Rough figures, taken from calculations and perturbed at random.

We consider GaP/Al0.75Ga0.25As0.5625P0.4375 on GaP(110), for which the approximate HSE06 with spin–orbit coupling Ev(GaP) - Ev(Al0.75Ga0.25As0.5625P0.4375) is 0.1 eV.
What does approximate HSE06 with spin–orbit coupling give for the Ev(GaSb) - Ev(In0.875Al0.125As0.75Sb0.25) of GaSb/In0.875Al0.125As0.75Sb0.25, coherently strained to (001)-oriented GaSb? 0.37 eV.
Question: For CdS1−xTex (x = 0.875)/CdxMg1−xTe (x = 0.75), coherently strained to (001)-oriented CdS0.125Te0.875, what is the Ev(CdS0.125Te0.875) - Ev(Cd0.75Mg0.25Te) in approximate HSE06 with spin–orbit coupling? Answer: 0.0 eV.
Based on approximate HSE06 with spin–orbit coupling, the Ev(In0.25Ga0.75As) - Ev(Al0.0625Ga0.9375As0.375Sb0.625) for InxGa1−xAs (x = 0.25)/Al0.0625Ga0.9375As0.375Sb0.625, coherently strained to (001)-oriented InP is estimated at about -0.4 eV.
Turning to Si0.0625Ge0.875Sn0.0625/Ge on Ge(001), the approximate HSE06 with spin–orbit coupling Ev(Si0.0625Ge0.875Sn0.0625) - Ev(Ge) amounts to 0.04 eV.
Method: approximate HSE06 with spin–orbit coupling; property: Ev(Si) - Ev(Si0.8125Ge0.1875); structure: Si/Si1−xGex (x = 0.1875), coherently strained to (001)-oriented Si; value: about -0.26 eV.
Note that the approximate HSE06 with spin–orbit coupling Ev(Hg0.375Mg0.625Te) - Ev(Cd0.6875Mg0.3125Te) for HgxMg1−xTe (x = 0.375)/CdxMg1−xTe (x = 0.6875), coherently strained to (001)-oriented Hg0.375Mg0.625Te is 0.0 eV.
The entry for InxAl1−xAs (x = 0.6875)/In0.8125Ga0.1875As0.8125Sb0.1875, coherently strained to (110)-oriented InAs records the approximate HSE06 with spin–orbit coupling Ev(In0.6875Al0.3125As) - Ev(In0.8125Ga0.1875As0.8125Sb0.1875) as -0.2 eV.
If approximate HSE06 with spin–orbit coupling is used for InP/In0.4375Al0.5625As0.625P0.375, coherently strained to (110)-oriented InP, the resulting Ev(InP) - Ev(In0.4375Al0.5625As0.625P0.375) is -0.14 eV.
For AlAs1−xPx (x = 0.5)/GaAs1−xPx (x = 0.75), coherently strained to (001)-oriented GaP, the Ev(AlAs0.5P0.5) - Ev(GaAs0.25P0.75) expected from approximate HSE06 with spin–orbit coupling is -0.53 eV.
Method: approximate HSE06 with spin–orbit coupling; property: Ev(Zn0.875Cd0.125Se) - Ev(ZnSe0.875Te0.125); structure: ZnxCd1−xSe (x = 0.875)/ZnSe1−xTex (x = 0.125), coherently strained to (001)-oriented GaAs; value: about -0.1 eV.
For the Ev(In0.6875Al0.3125As0.9375Sb0.0625) - Ev(InAs) for In0.6875Al0.3125As0.9375Sb0.0625/InAs, coherently strained to (110)-oriented InAs, the approximate HSE06 with spin–orbit coupling value is 0.1 eV.
Approximate HSE06 with spin–orbit coupling | In0.25Ga0.75As0.3125Sb0.6875/GaSb on GaSb(110) | Ev(In0.25Ga0.75As0.3125Sb0.6875) - Ev(GaSb) | -0.19 eV
The approximate HSE06 with spin–orbit coupling number for the Ev(Ge) - Ev(Al0.6875Ga0.3125P0.8125Sb0.1875) of Ge/Al0.6875Ga0.3125P0.8125Sb0.1875, coherently strained to (110)-oriented Ge is about 0.89 eV.
For the Ev(GaP) - Ev(Al0.125Ga0.875As0.5P0.5) for GaP/Al0.125Ga0.875As0.5P0.5, coherently strained to (001)-oriented GaP, the approximate HSE06 with spin–orbit coupling value is -0.2 eV.
